Surrogate-model predictions

{"compound": "Ge", "space_group": "Fd-3m", "system": "Ti migration by the interstitial mechanism, diamond-cubic, charge +4", "method": "ML-predicted HSE06", "migration barrier [eV]": 1.31}
{"compound": "BN", "space_group": "F-43m", "system": "La(i), q = +3, zinc-blende", "method": "estimated HSE06", "migration barrier [eV]": 3.1}
{"compound": "GeO2", "system": "Mo interstitial with charge +4, α-quartz", "method": "ML-predicted r2SCAN", "kinetic barrier to long-range diffusion [eV]": 1.41}
{"compound": "GaN", "space_group": "P63mc", "system": "Ba migration by the vacancy mechanism, wurtzite, on Ga's site, paired with a vacancy of Ga, charge -4", "method": "estimated r2SCAN", "energy barrier for diffusion (excluding formation) [eV]": 2.68}